Surrogate-model predictions

compound  theory  remark  result
film of NbB(001) on Au(111)  surrogate r2SCAN+rVV10  -  separation work 2.99 J m-2
Ca(111) on K-ended KMgF3(001) (cubic perovskite structure)  surrogate r2SCAN+rVV10  this method failed a lab check: a work of adhesion's change between two substrates  ideal work of separation (W_sep) 0.25 J m-2
P63/mmc Nb2GaC(10-10) on Fm-3m Yb(110)  surrogate r2SCAN+rVV10  -  separation work 1.77 J m-2
film of CdGeAs2(100) on ZrOS(100)  surrogate r2SCAN+rVV10  -  separation work 1.8 J m-2
film of LiI(110) on LaInO3(100)  surrogate r2SCAN+rVV10  -  separation work 1.11 J m-2
Pnma ZrPtGe(001) on I41/amd Mo2N(100)  surrogate r2SCAN+rVV10  -  separation work 3.32 J m-2
film of TiRu(100) on YGe(001)  surrogate r2SCAN+rVV10  -  separation work 3.52 J m-2
film of CaTiO3(100) on Cu2SnS3(010)  surrogate r2SCAN+rVV10  -  separation work 1.07 J m-2
film of Mo3Si(110) on tetragonal MoO2(100)  surrogate r2SCAN+rVV10  -  separation work 2.82 J m-2
film of SmRh(110) on LaCd(100)  surrogate r2SCAN+rVV10  -  separation work 2.25 J m-2
film of Zr3Al3C5(0001) on CrGeTe3(0001)  surrogate r2SCAN+rVV10  this method failed a lab check: work of separation  separation work 1.41 J m-2
film of Y2BiO2(103) on hexagonal Co(10-10)  surrogate r2SCAN+rVV10  -  separation work 1.84 J m-2
film of Cu(111) on monoclinic BiVO4(11-1)  surrogate r2SCAN+rVV10  this method failed a lab check: work of separation  separation work 0.86 J m-2
P4/mmm BaNb7O9(001) on Cmcm CaAg(001)  surrogate r2SCAN+rVV10  -  separation work 1.55 J m-2
film of tetragonal YSi2(101) on ZnSb(001)  surrogate r2SCAN+rVV10  this method failed a lab check: work of separation  separation work 1.19 J m-2
film of Pd5B2(100) on BeO(10-10)  surrogate r2SCAN+rVV10  this method failed a lab check: work of separation  separation work 1.01 J m-2
Fd-3m YNi2(110) on I4/mmm Hf3Te2(001)  surrogate r2SCAN+rVV10  -  separation work 1.62 J m-2
Fm-3m ScAs(100) on P63/mcm Zr5Si3(10-10)  surrogate r2SCAN+rVV10  -  separation work 2.37 J m-2
Fd-3m ZrW2(110) on Pnma LaFeO3(100)  surrogate r2SCAN+rVV10  this method failed a lab check: work of separation  separation work 3.04 J m-2
film of SrNbO3(010) on NaBr(100)  surrogate r2SCAN+rVV10  this method failed a lab check: work of separation  separation work 1.05 J m-2
film of RbCaF3(110) on Bi2Al4O9(010)  surrogate r2SCAN+rVV10  -  separation work 0.29 J m-2
Im-3m Cr(100) on Pm-3n Nb3Sn(100)  surrogate r2SCAN+rVV10  -  separation work 3.24 J m-2
film of ScAl3(100) on C-type Pr2O3(100)  surrogate r2SCAN+rVV10  this method failed a lab check: work of separation  separation work 1.37 J m-2
film of TaAs(101) on TaP(103)  surrogate r2SCAN+rVV10  -  separation work 2.17 J m-2